Estimated by a model fitted to DFT

Q: What does estimated r2SCAN+rVV10 give for rhombohedral HgIn (011̄2) on cubic NaF (100) (remark: this method failed a lab check: work of separation)?
A: The interfacial work of separation is 0.3 J m-2.

Task: estimate the estimated r2SCAN+rVV10 result for cubic Ca (110) on tetragonal Pt₂Si (112).
Answer: interfacial work of separation 3.46 J m-2

Q: What does estimated r2SCAN+rVV10 give for P4/mmm TiAlN2(001) [rock salt (100)] on Fd-3m CoCr2O4(100) (remark: this method failed a lab check: work of separation)?
A: The interfacial work of separation is 3.61 J m-2.

Q: What does estimated r2SCAN+rVV10 give for CsCl-type TbMg (100) on tetragonal CuMnAs (100)?
A: The interfacial work of separation is 2.6 J m-2.

Q: What does estimated r2SCAN+rVV10 give for cubic V₃Sb (110) on hexagonal Ti₃Se₄ (101̄0)?
A: The interfacial work of separation is 2.97 J m-2.

Q: What does estimated r2SCAN+rVV10 give for cubic YP (100) on orthorhombic CdP₂ (100) (remark: this method failed a lab check: work of separation)?
A: The interfacial work of separation is 0.66 J m-2.

Q: What does estimated r2SCAN+rVV10 give for cubic Nb₃Pt (100) on tetragonal AgTaF₆ (001) (remark: this method failed a lab check: work of separation)?
A: The interfacial work of separation is 1.89 J m-2.

Q: What does estimated r2SCAN+rVV10 give for Cu3Au-type VIr₃ (110) on fcc Cu (111)?
A: The interfacial work of separation is 3.95 J m-2.

Task: estimate the estimated r2SCAN+rVV10 result for D0a Cu₃Al (100) on trigonal CaI₂ (0001) (remark: this method failed a lab check: work of separation).
Answer: interfacial work of separation 0.24 J m-2

Task: estimate the estimated r2SCAN+rVV10 result for RuAl (110) on a Ta₃N₅ (011) substrate (remark: this method failed its lab check).
Answer: interfacial work of separation 2.04 J m-2

Q: What does estimated r2SCAN+rVV10 give for face-centered cubic Pd (111) on CrSi2-type TaGe₂ (0001)?
A: The interfacial work of separation is 4.12 J m-2.

Task: estimate the estimated r2SCAN+rVV10 result for Al3Sc(111) on Ti-ended CaTiO3(010) (orthorhombic perovskite structure) (remark: this method failed a lab check: a work of adhesion's change between two substrates).
Answer: interfacial work of separation 1.56 J m-2

Q: What does estimated r2SCAN+rVV10 give for I4/mmm OsAl2(110) on I41/a BaMoO4(001)?
A: The interfacial work of separation is 0.89 J m-2.

Task: estimate the estimated r2SCAN+rVV10 result for NaCl-type NdSb (100) on cubic GaAs (100) (remark: this method failed a lab check: work of separation).
Answer: interfacial work of separation 0.97 J m-2

Q: What does estimated r2SCAN+rVV10 give for cubic MgAu (100) on cubic ZrN (100)?
A: The interfacial work of separation is 2.26 J m-2.

Q: What does estimated r2SCAN+rVV10 give for Pmc21 AlGaN2(010) [wurtzite (10-10)] on R-3m MgCN2(01-12)?
A: The interfacial work of separation is 1.46 J m-2.